These calculated values have been blurred a little, so none is exact.

Q: What is the approximate HSE segregation energy relative to bulk silicon for Li_i at the Ge/Si(110) heterointerface (1.59×10¹⁴ per cm²)? A: -0.1 eV.
The approximate r2SCAN+rVV10 with HSE06 band edges prediction for the n-SBH of monolayer MoSSe (S side down) on a TaC(100) electrode (remark: this method failed a lab check: a barrier's change between two contacts, against spectra) is 0.4 eV.
Modelling GaP on Si(001) with Se incorporated on Si sites at the interface (1.69×10¹⁴ per cm²) with approximate r²SCAN, one finds that the substitutional impurity energy in the seventh atomic plane of silicon, referenced to the principal interface site is 0.14 eV.
For the bulk-to-site segregation energy for Si-site In at the junction of amorphous Ti₀.₅₀Si₀.₅₀ with Si (sample no. 10, layer 1, site no. 1, local environment: 1 Ti, 4 Si), the approximate HSE06 with spin–orbit coupling value is -1.2 eV.
Going by approximate r2SCAN+rVV10, the work of separation without relaxation for monolayer PdS2 on Cu3Au(111) should be about 0.8 J/m2.
At the approximate HSE level, the complex binding energy (n-type limit, E_F = E_c, positive means attraction) for a Nb–Si defect pair (Nb_Zr–Si_Zr) in baddeleyite (ZrO₂) (remark: some electrons of Si_Zr(-2) may be the host's own) is about -0.2 eV.
For the Ga–vacancy pair moving on the B sublattice in zincblende BAs (q = -3) (remark: The r2SCAN search in 216 sites also met a path whose top is at only about 3.4 eV), the maximum saddle-point energy of jumps in which the solute moves expected from approximate HSE is 1.5 eV.
Next is Si₀.₅Ge₀.₅ contacted by amorphous Ti₀.₃₃(Si,Ge)0.67 (sample 1) with S in place of Ge at site 3 of plane 2 (neighboring atoms: 1 Ge, 3 Si), where approximate r2SCAN (VASP, relaxed) puts the bulk-to-site segregation energy at -0.80 eV.
Turning to the Ge/Si(110) heterojunction with Al on an interfacial Ge or Si site (1.59×10¹⁴ per cm²), the approximate r²SCAN ΔE vs. main interface site (Si site, atomic layer 5 of Si) amounts to about 0.6 eV.
Result for a vacancy of O next to a vacancy of O in Si2N2O (Cmc21) (remark: v_O–v_O(+4) may not be converged), approximate HSE level, complex binding energy (Va_O•• + Va_O•• -> (Va_O–Va_O)••••, positive means attraction): about -1.90 eV.
